Task: estimate the ML-r2SCAN result for In1 Ni4 O1 Zn1 in I-43m.
Answer: mean interband ε2 from 800 to 2500 nm 33.5

Q: What does ML-r2SCAN+rVV10 give for CsTa3MgSb2 in C2/m?
A: The Young's modulus is 52 GPa.

Task: estimate the ML-r2SCAN result for Al24Ni5 in I-43m.
Answer: Young's modulus 139 GPa

Task: estimate the ML-r2SCAN+rVV10 result for K1 S2 Sb1 in C2/c.
Answer: elastic constant (C33) 52 GPa

Q: What does ML-r2SCAN+rVV10 shifted to the HSE06 gap give for As2 Ba1 Ca1 Rb2 in P21/c?
A: The direct absorption at 589 nm is 1.1 per μm.

Task: estimate the ML-HSE06 result for Ca2 H1 O4 Tl1 in C2/m.
Answer: predicted least direct gap 2.97 eV

Q: What does ML-r2SCAN+SOC give for MgTi2O5 in Pbam?
A: The valence spin splitting is 0.00 meV.

Q: What does ML-r2SCAN give for Cr1 P1 in Pnma?
A: The permittivity at 633 nm (ε2) is 19.7.